Within ML-HSE06 + spin-orbit coupling, the In0.0625Al0.0625Ga0.875N/Ga0.8125In0.1875N heterojunction (substrate: GaN(0001)) (remark: this method failed a lab check) is found to have a VBO (In0.0625Al0.0625Ga0.875N relative to In0.1875Ga0.8125N) of -0.20 eV.
the Ge0.75Si0.25/Si0.46875Ge0.40625Sn0.125 heterojunction (substrate: Y0.71875Ge0.28125(001)) was studied in ML-HSE06 + spin-orbit coupling (remark: this method failed a lab check), where its VBO (Si0.25Ge0.75 relative to Si0.46875Ge0.40625Sn0.125) equals 0.11 eV.
Within ML-HSE06 + spin-orbit coupling, Mg0.0625Zn0.9375O/In0.3125Al0.625Ga0.0625N on ZnO(0001) (remark: this method failed a lab check) is found to have a VBO (Mg0.0625Zn0.9375O relative to In0.3125Al0.625Ga0.0625N) of 0.05 eV.
the Ga0.8125In0.1875As/Ga0.4375In0.5625Sb heterojunction (substrate: InP0.25Sb0.75(001)) was studied in ML-HSE06 + spin-orbit coupling (remark: this method failed a lab check), where its VBO (In0.1875Ga0.8125As relative to In0.5625Ga0.4375Sb) equals -0.06 eV.
In0.3125Al0.6875P/Al0.1875Ga0.8125As on Al0.125Ga0.875P(001) was studied in ML-HSE06 + spin-orbit coupling (remark: this method failed a lab check), where its VBO (In0.3125Al0.6875P relative to Al0.1875Ga0.8125As) equals -0.83 eV.
the Hg0.25Cd0.75Se0.0625Te0.9375/Cd0.5Hg0.5Te heterojunction (substrate: CdTe(001)) was studied in ML-HSE06 + spin-orbit coupling (remark: this method failed a lab check), where its VBO (Hg0.25Cd0.75Se0.0625Te0.9375 relative to Hg0.5Cd0.5Te) equals -0.13 eV.
the MgTe0.8125S0.1875/Zn0.3125Cd0.1875Mg0.5Te heterojunction (substrate: Zn0.4375Cd0.5625Te(110)) was studied in ML-HSE06 + spin-orbit coupling (remark: this method failed a lab check), where its VBO (MgS0.1875Te0.8125 relative to Zn0.3125Cd0.1875Mg0.5Te) equals -0.44 eV.
Within ML-HSE06 + spin-orbit coupling, the InP0.875As0.125/Ga0.9375Al0.0625As heterojunction (substrate: GaAs(110)) (remark: this method failed a lab check) is found to have a VBO (InAs0.125P0.875 relative to Al0.0625Ga0.9375As) of -0.08 eV.
Within ML-HSE06 + spin-orbit coupling, the CdSe0.5625S0.4375/In0.625Al0.375As0.8125Sb0.1875 heterojunction (substrate: InAs(001)) (remark: this method failed a lab check) is found to have a VBO (CdS0.4375Se0.5625 relative to In0.625Al0.375As0.8125Sb0.1875) of -1.03 eV.
Within ML-HSE06 + spin-orbit coupling, In0.1875Al0.25Ga0.5625As/AlAs on GaAs0.3125P0.6875(001) (remark: this method failed a lab check) is found to have a VBO (In0.1875Al0.25Ga0.5625As relative to AlAs) of 0.54 eV.
In0.875Al0.125P/MgS0.875Se0.125 on GaAs(001) was studied in ML-HSE06 + spin-orbit coupling (remark: this method failed a lab check), where its VBO (In0.875Al0.125P relative to MgS0.875Se0.125) equals 1.94 eV.
Within ML-HSE06 + spin-orbit coupling, In0.0625Ga0.9375As/Cd0.3125Mg0.6875S on AlAs(001) (remark: this method failed a lab check) is found to have a VBO (In0.0625Ga0.9375As relative to Cd0.3125Mg0.6875S) of 2.12 eV.
the GaAs/Al0.0625Ga0.9375As0.5625Sb0.4375 heterojunction (substrate: In0.5625Ga0.4375As(110)) was studied in ML-HSE06 + spin-orbit coupling (remark: this method failed a lab check), where its VBO (GaAs relative to Al0.0625Ga0.9375As0.5625Sb0.4375) equals -0.20 eV.
Within ML-HSE06 + spin-orbit coupling, the Ga0.9375Al0.0625As/ZnTe0.3125S0.6875 heterojunction (substrate: GaAs(001)) (remark: this method failed a lab check) is found to have a VBO (Al0.0625Ga0.9375As relative to ZnS0.6875Te0.3125) of 0.51 eV.
the Cd0.4375Hg0.5625Te/Cd0.5625Hg0.4375Te heterojunction (substrate: CdTe(001)) was studied in ML-HSE06 + spin-orbit coupling (remark: this method failed a lab check), where its VBO (Hg0.5625Cd0.4375Te relative to Hg0.4375Cd0.5625Te) equals 0.05 eV.
Within ML-HSE06 + spin-orbit coupling, Hg0.125Zn0.875S0.1875Se0.8125/In0.125Ga0.875P on GaAs(110) (remark: this method failed a lab check) is found to have a VBO (Hg0.125Zn0.875S0.1875Se0.8125 relative to In0.125Ga0.875P) of -0.47 eV.
Within ML-HSE06 + spin-orbit coupling, the Mg0.8125Cd0.1875Se/Al0.5In0.5As heterojunction (substrate: InP(001)) (remark: this method failed a lab check) is found to have a VBO (Cd0.1875Mg0.8125Se relative to In0.5Al0.5As) of -1.35 eV.
Within ML-HSE06 + spin-orbit coupling, Hg0.3125Mg0.6875S/In0.5625Ga0.4375As0.8125P0.1875 on AlAs(001) (remark: this method failed a lab check) is found to have a VBO (Hg0.3125Mg0.6875S relative to In0.5625Ga0.4375As0.8125P0.1875) of -1.66 eV.
Within ML-HSE06 + spin-orbit coupling, InAs0.4375P0.5625/AlP0.3125Sb0.6875 on GaSb(110) (remark: this method failed a lab check) is found to have a VBO (InAs0.4375P0.5625 relative to AlP0.3125Sb0.6875) of -0.25 eV.
Within ML-HSE06 + spin-orbit coupling, In0.1875Ga0.8125As/GaAs on InP(001) (remark: this method failed a lab check) is found to have a VBO (In0.1875Ga0.8125As relative to GaAs) of -0.06 eV.
Within ML-HSE06 + spin-orbit coupling, GaAs0.1875Sb0.8125/In0.4375Ga0.5625Sb on In0.75Al0.25As0.1875P0.8125(001) (remark: this method failed a lab check) is found to have a VBO (GaAs0.1875Sb0.8125 relative to In0.4375Ga0.5625Sb) of -0.31 eV.
AlAs0.75Sb0.25/Al0.6875Ga0.3125As0.625Sb0.375 on In0.375Al0.625As(001) was studied in ML-HSE06 + spin-orbit coupling (remark: this method failed a lab check), where its VBO (AlAs0.75Sb0.25 relative to Al0.6875Ga0.3125As0.625Sb0.375) equals -0.28 eV.
Within ML-HSE06 + spin-orbit coupling, the AlP0.1875As0.8125/Al0.8125Ga0.1875P0.875Sb0.125 heterojunction (substrate: GaAs(001)) (remark: this method failed a lab check) is found to have a VBO (AlAs0.8125P0.1875 relative to Al0.8125Ga0.1875P0.875Sb0.125) of -0.17 eV.
the InAs/Mg0.875Hg0.125S heterojunction (substrate: GaAs(001)) was studied in ML-HSE06 + spin-orbit coupling (remark: this method failed a lab check), where its VBO (InAs relative to Hg0.125Mg0.875S) equals 2.28 eV.
the Ga0.5625In0.4375P/Si heterojunction (substrate: Si0.25Ge0.75(001)) was studied in ML-HSE06 + spin-orbit coupling (remark: this method failed a lab check), where its VBO (In0.4375Ga0.5625P relative to Si) equals -0.24 eV.
Al0.75Ga0.25P/Al0.875Ga0.125As0.8125Sb0.1875 on AlP(001) was studied in ML-HSE06 + spin-orbit coupling (remark: this method failed a lab check), where its VBO (Al0.75Ga0.25P relative to Al0.875Ga0.125As0.8125Sb0.1875) equals -1.03 eV.
the Zn0.125Mg0.875S0.75Te0.25/AlSb heterojunction (substrate: GaSb(001)) was studied in ML-HSE06 + spin-orbit coupling (remark: this method failed a lab check), where its VBO (Zn0.125Mg0.875S0.75Te0.25 relative to AlSb) equals -1.51 eV.
the InSb/Al0.5In0.5P heterojunction (substrate: InP(110)) was studied in ML-HSE06 + spin-orbit coupling (remark: this method failed a lab check), where its VBO (InSb relative to In0.5Al0.5P) equals 1.73 eV.
ZnSe/GaAs0.75Sb0.25 on Zn0.03Cd0.97S(110) was studied in ML-HSE06 + spin-orbit coupling (remark: this method failed a lab check), where its VBO (ZnSe relative to GaAs0.75Sb0.25) equals -1.18 eV.
the MgTe0.25S0.75/AlAs heterojunction (substrate: GaSb(001)) was studied in ML-HSE06 + spin-orbit coupling (remark: this method failed a lab check), where its VBO (MgS0.75Te0.25 relative to AlAs) equals -1.05 eV.
the Ga0.5In0.5As/Ge0.96875Si0.03125 heterojunction (substrate: GaAs(110)) was studied in ML-HSE06 + spin-orbit coupling (remark: this method failed a lab check), where its VBO (In0.5Ga0.5As relative to Si0.03125Ge0.96875) equals -0.32 eV.
Within ML-HSE06 + spin-orbit coupling, the Ge/Ga0.625Al0.375As heterojunction (substrate: Si(001)) (remark: this method failed a lab check) is found to have a VBO (Ge relative to Al0.375Ga0.625As) of 0.83 eV.